Task: estimate the ML-r²SCAN+rVV10 result for Zn₂Tl₂Sc₄CaS₁₀ (P222₁).
Answer: stiffness matrix element C33 106 GPa

Q: What does ML-r2SCAN meta-GGA give for CrMnSe₂ (C2/m)?
A: The stiffness matrix element C33 is 116 GPa.

Q: What does ML-r2SCAN meta-GGA give for AlZnScGe (Pmmm)?
A: The stiffness matrix element C33 is 155 GPa.

Task: estimate the ML-r2SCAN meta-GGA result for SnCu₂LaN (Cmcm).
Answer: stiffness matrix element C33 177 GPa

Q: What does ML-r2SCAN meta-GGA give for Al₄BeIr₃La₂ (P4̄m2)?
A: The stiffness matrix element C33 is 159 GPa.

Task: estimate the ML-r2SCAN meta-GGA result for ZnNi₄La₂Ge₃ (P4̄m2).
Answer: stiffness matrix element C33 155 GPa

Task: estimate the ML-r2SCAN meta-GGA result for ErAl4Cd2Pd2 (P6/mmm).
Answer: stiffness matrix element C33 173 GPa

Task: estimate the ML-r2SCAN meta-GGA result for Sc₂HgO₄ (Pnma).
Answer: stiffness matrix element C33 261 GPa

Task: estimate the ML-r2SCAN meta-GGA result for Bi16Te3As8Se (C2).
Answer: stiffness matrix element C33 56 GPa

Q: What does ML-r2SCAN meta-GGA give for AgErO2 (P21/c)?
A: The stiffness matrix element C33 is 204 GPa.

Q: What does ML-r2SCAN meta-GGA give for Sn₇Mg₆YCeSr₃ (Pnma)?
A: The stiffness matrix element C33 is 85 GPa.

Q: What does ML-r²SCAN+U give for CdBi₂O₄ (P4₁22)?
A: The stiffness matrix element C33 is 90 GPa.